Calculated results with some random noise added

We ran approximate DFT-HSE06 on a vanadium dopant on a Si site complexed with a missing C atom in 4H-SiC in P6_3mc, hexagonal and found that its binding energy (positive if they attract) (vanadium_Si(0) + v_C(+1) → vanadium_Si–v_C(+1)) is 2.02 eV.
We ran approximate DFT-HSE06 on Mg_Hf–Ta_Hf in monoclinic HfO2 in P2_1/c, monoclinic and found that its binding energy (positive if they attract) (Fermi level at the conduction band's bottom) is -0.64 eV.
We ran approximate DFT-HSE06 on B on Ga's site next to Zn on Ga's site in wurtzite GaN in P63mc and found that its binding energy (positive if they attract) (Fermi level at mid-gap) is 0.09 eV.
We ran approximate DFT-HSE06 on La_Zr–Ta_Hf in ordered Hf0.5Zr0.5O2 in Pc, monoclinic (ordered alloy) and found that its binding energy (positive if they attract) (La_Zr(-1) + Ta_Hf(0) → La_Zr–Ta_Hf(-1)) is 0.19 eV.
We ran approximate DFT-HSE06 on Li_Ga–Sn_Ga in monoclinic Ga2O3 and found that its binding energy (positive if they attract) (between neutral defects) is 2.93 eV.
When O_N–Si_N in β-Si3N4 is calculated with approximate DFT-HSE06, the binding energy (positive if they attract) (O_N(+1) + Si_N(-1) → O_N–Si_N(0)) is 0.65 eV.
When S_N–Ti_Al in wurtzite AlN is calculated with approximate DFT-HSE06, the binding energy (positive if they attract) (S_N(+1) + Ti_Al(0) → S_N–Ti_Al(+1)) is 0.28 eV.